Machine-learning estimates, not calculations

Pmmn Cu3Al(021) on P-421m BaS3(100) by ML-predicted r2SCAN+rVV10 (remark: this method failed a lab check: work of separation) -> work of separation 1.59 J/m²
hexagonal MgB₂ (0001) with a tetragonal TaAs (101) overlayer by ML-predicted r2SCAN+rVV10 -> work of separation 3.69 J/m²
Im-3m W(100) on P-3m1 Co2AlSi2(11-20) by ML-predicted r2SCAN+rVV10 -> work of separation 4.45 J/m²
P21/c MoO2(10-1) on Fm-3m Al(100) by ML-predicted r2SCAN+rVV10 -> work of separation 2.85 J/m²
pyrite-type PdSb₂ (110) with a CsCl-type ThTe (110) overlayer by ML-predicted r2SCAN+rVV10 -> work of separation 1.98 J/m²
TiO₂ (101) [I4₁/amd] with a rhombohedral CaPtF₆ (011̄2) overlayer by ML-predicted r2SCAN+rVV10 -> work of separation 0.62 J/m²
R-3c LaCuO3(11-20) on Pm-3m SrTiO3(110) by ML-predicted r2SCAN+rVV10 (remark: this method failed a lab check: work of separation) -> work of separation 2.98 J/m²
cubic HfN (100) with a cubic LaMg (110) overlayer by ML-predicted r2SCAN+rVV10 -> work of separation 1.82 J/m²